Estimates, from a fitted model

For each compound: ML-estimated volume per atom [Å³/atom]; ML-estimated highest phonon frequency [wavenumbers]
Ce3Ge5Rh2Au3 is 19.70, 238
NbTeCl3 is 26.7, 380
Cs2CaN12 is 18.04, 2171
trigonal Sm1.7Pr0.3O2Se (P-3m1) is 18.73, 437
Rb2GeO2F is 19.68, 760
MgGe2Pt is 17.40, 295
La9Bi16Cl3 is 30.5, 171
TlMn3As2Cl3 is 23.2, 286
H3Tm is 9.09, 1528
monoclinic ScH8C4Br2N2O4 (C2/c) is 12.56, 3267
ScHS2 is 18.99, 1669
NaZn(SeO4)F is 12.61, 937
PtN7C3BrO is 16.27, 2459
NaGaF4 is 12.54, 609
Na2.58Rb0.42AsSe4 is 27.2, 303
CeGa is 26.1, 171
monoclinic C4Cl2H7N2NbSe (P21/c) is 12.99, 3264
FeI2S4O4 is 23.0, 943
Cd2Ge4Ru5 (Pbam) is 15.57, 308
hexagonal Cs3Ga15Se17 (P63/m) is 27.6, 313
Ca3Bi0.86Pb0.14N is 23.4, 327
Cs2NaSc0.97Cr0.03F6 is 17.55, 501
H18WO12 (Cc) is 8.93, 3316
RbMnInTe3 (C2/c) is 36.2, 207